These calculated values have been blurred a little, so none is exact.

The approximate hybrid DFT (HSE06) metastable (-2/-1) defect level below the bottom of the conduction band for a complex of a Ca monovacancy and interstitial H (V_{Ca}–H_{i}) in CaF2 (Fm-3m) is about 1.8 eV.
The (-2/-1) defect level below the bottom of the conduction band for Si on Y's site in cubic Y2O3 (Ia-3) (remark: some electrons of Si_Y(-2) may be the host's own), according to approximate hybrid DFT (HSE06), is about 0.12 eV.
Here the conduction band lineup (top layer measured from the bottom layer) for monolayer MgAl2S4 stacked on monolayer HfNI is given by approximate r2SCAN+rVV10 with HSE06 band edges as about 0.3 eV.
For a complex of Al on the Ga site and N on the O site (Al_{Ga}–N_{O}) in beta-Ga2O3 (remark: Al_Ga–N_O(+5) may not be converged; Al_Ga–N_O(+4) has rearranged away from the named sites; the host may rearrange around Al_Ga–N_O(+4); the host may rearrange around Al_Ga–N_O(+5)), the (+4/+5) defect level above the top of the valence band at the approximate DFT (r2SCAN) level of theory is about -0.2 eV.
Approximate r2SCAN+rVV10 reversible work per unit area to separate the interface into two free surfaces for a W(110) coating on Nb2C(01−11): about 4.96 J/m2.
The minimum energy found with respect to the nearest pair for charge +1 and defect–defect distance 3.61 Å obtained with approximate DFT (r2SCAN) for a complex of Be on the Si site and Cl on the C site (Be_{Si}–Cl_{C}) in 4H-CSi (P6_3mc) is about 1.96 eV.
Turning to Cl on O's site next to Mg on Al's site in alpha-Al2O3 (R-3c), the approximate hybrid DFT (HSE06) metastable (0/+1) defect level above the top of the valence band amounts to about 0.6 eV.
When MoP/SiGe(110) (remark: this method failed its lab check) is treated with approximate r2SCAN with HSE06 band edges, the Schottky barrier Φ_p is 0.43 eV.
With exchange and correlation described by approximate hybrid DFT (HSE06), the energy of the highest-lying transition state in which the impurity atom moves for diffusion of C-site N via C vacancies in 3C-CSi (singly positive) is 3.33 eV.
Our approximate r2SCAN+rVV10 estimate of the work per unit area to separate the interface into two free surfaces for P63/m PrBr3(10-10) on R-3m RbSmS2(10-14) is 0.5 J/m2.
Question: For Sn migration by the vacancy mechanism in Ga2O3 (C2/m, β-phase, on Ga's site, paired with a vacancy of Ga, charge -2) (remark: r2SCAN's barrier changed by -0.33 eV from the smaller supercell to the larger, so it may not be converged in the cell's size), what is the energy of the highest-lying transition state in which the impurity atom moves in approximate DFT (r2SCAN)? Answer: about 2.30 eV.
Using approximate r2SCAN+rVV10, we find that the work per unit area to separate the interface into two free surfaces for a cubic LaAlO3(110)/Sr3BiN(110) junction is about 1.0 J/m2.
The entry for P_{i} diffusion in AsGa (singly negative) records the approximate DFT (r2SCAN) migration barrier for 3D diffusion as about 1.18 eV.
Within the approximate DFT (r2SCAN) approximation, the rigid work of separation for the interface between largely disordered Mg3Nb and amorphous ZrO2, interfacial oxygen 7 nm⁻² (remark: a learned potential made the glass) takes the value about 3.6 J/m2.
Turning to La3Sn7 on BeTe(001) (remark: this method failed its lab check), the approximate r2SCAN with HSE06 band edges Schottky barrier Φ_n amounts to about 2.01 eV.
